Machine-learning estimates, not calculations

## Pm-3m TiIr3(100) on a F-43m ZrCoBi(100) substrate
ML-r²SCAN+rVV10 results
remark: this method failed a lab check: work of separation
work of separation (WoS): 3.95 J/m²

## P63/mcm Hf5Si3(10-10) on a P6/mmm yttrium disilicide (10-11) substrate
ML-r²SCAN+rVV10 results
work of separation (WoS): 2.93 J/m²

## Pnma titanium monosilicide (001) on a P6/mmm SrAg5(11-21) substrate
ML-r²SCAN+rVV10 results
work of separation (WoS): 1.94 J/m²

## P42/mnm IrO2(101) on F-43m CuBr(100)
ML-r²SCAN+rVV10 results
remark: this method failed a lab check: work of separation
work of separation (WoS): 0.81 J/m²